Source of all values: a machine-learned model estimating the named method's output, not calculations or measurements. Some random noise has been added.

We consider the 1NN complex of H substituting for Se with an extra Pt atom between lattice sites in bulk 2H-WSe2 (remark: all defects neutral), for which the estimated HSE06 binding energy is about 1.9 eV.
For interstitial Zr at the ZrGe/Si(001) interface (remark: an idealized interface), we find the estimated r2SCAN segregation energy per atom (most stable interface position minus a position inside the semiconductor) to be -3.41 eV.
Density functional theory with estimated r2SCAN puts the interface segregation energy for the NiGe (MnP type)/SiGe(110) interface with an extra Ag atom between lattice sites (remark: an idealized interface) at about -1.8 eV.
In the case of Ti(0001) on rhombohedral trifluoride-type AlF3(10-10) with 0.31 ML of F trapped beneath the film (remark: this method failed a lab check: a work of adhesion's change between two substrates), the relaxed interfacial work of separation from estimated r2SCAN+rVV10 is 1.3 J/m².
Estimated segregation energy (negative when the best interface site is more stable than a site inside the semiconductor) for the Os/Si(001) heterointerface hosting C on a host lattice site (remark: an idealized interface) (estimated r2SCAN): -0.8 eV.
The estimated HSE06 number for the pair binding energy (neutral charge states, negative if unbound) of Ca on the Ga sublattice in the first coordination shell of an extra W atom between lattice sites in In0.5Ga0.5As, with In and Ga in alternate (001) planes (the real alloy is mostly random) is 1.30 eV.
Estimated r2SCAN | the Nb3Ge/SiGe(110) interface with an interstitial W atom (remark: an idealized interface) | bulk-to-interface transfer energy (dopant energy at the best interface site minus that in the semiconductor) | -2.16 eV
Estimated r2SCAN+rVV10 predicts the relaxed work of adhesion for the Pt(111)/baddeleyite-type ZrO2(001) stack with 8.4 N atoms per square nanometre between the layers (remark: this method failed a lab check: a work of adhesion's change between two substrates) to be 0.9 J/m².
The estimated HSE06 result for the neutral-pair binding energy (positive when the pair is more stable than its separate neutral parts) of the As-on-Ti substitution adjacent to an extra Hf atom between lattice sites in anatase TiO2 is 1.8 eV.
At the estimated HSE06 level, the defect-pair binding energy (all species neutral, positive for attraction) for the 1NN complex of a single Se atom replacing C with a single Si vacancy in 3C-SiC is about 5.5 eV.
The estimated r2SCAN+rVV10 functional places the work of separation after relaxation for Pd(111) bonded to rutile-type IrO2(110) with N at 3.8 atoms per nm² in between (remark: this method has passed no lab check, and failed one on pairs that react) at 2.1 J/m².
Within the estimated r2SCAN+rVV10 approximation, the relaxed interfacial work of separation for Ti(0001)/WC-ended W2C(110) (ζ-Fe2N structure) with C at 5.0 atoms per nm² between film and substrate (remark: this method has passed no lab check, and failed one on pairs that react) takes the value 5.3 J/m².
Property: relaxed separation energy per unit area; system: a layer of Sc(0001) on a substrate of B-ended ZrB2(0001) (aluminium diboride structure) with O at a coverage of 0.43 ML sandwiched between them (remark: this method has passed no lab check, and failed one on pairs that react); estimated r2SCAN+rVV10 value: 7.17 J/m².
For reference, the estimated HSE06 association energy (energy released on pairing, with all species neutral) for a single P atom replacing O directly beside a single Ni interstitial in In2O3 (Ia-3) is 2.43 eV.
For Zr(0001) bonded to FeB-type TiSi(110) with a sheet density of 3.4e14 F atoms per cm² in between (remark: not checked against measurements), estimated r2SCAN gives the work of separation (relaxed, with the impurity staying on whichever surface gives the lower energy) as 2.4 J/m².
